Machine-learning estimates, not calculations

Compound	Theory	Remark	Work of separation per unit area [J m⁻²]
Mo2C(101) (Pbcn) on Ge(111) (Fd-3m)	estimated r²SCAN+rVV10	this method failed a lab check: work of separation	2.97
Pnma NiSi(111) on P42/mnm MgF2(100)	estimated r²SCAN+rVV10	this method failed a lab check: work of separation	0.49
CoAl(110) (Pm-3m) on In2Ge2O7(110) (C2/m)	estimated r²SCAN+rVV10	this method failed a lab check: work of separation	2.03
Fddd TiGe2(111) on P-3m1 MgI2(01-11)	estimated r²SCAN+rVV10	this method failed a lab check: work of separation	0.3